{"formula": "ScGa₄IrPt", "sg": "No. 66", "xc": "ML-r2SCAN", "plasma frequency [eV]": 4.62}
{"formula": "NaSrCaSiO₄F", "sg": "No. 15", "xc": "ML-r2SCAN", "low-frequency dielectric constant": 10.4}
{"formula": "bilayer AlS2", "xc": "ML-r2SCAN+rVV10", "remark": "this method failed a lab check", "separation work [J/m²]": 0.283}
{"formula": "HfNb₅C₆", "sg": "No. 12", "case": "neutral v_C, C-rich", "xc": "ML-r2SCAN", "formation energy [eV]": 0.22}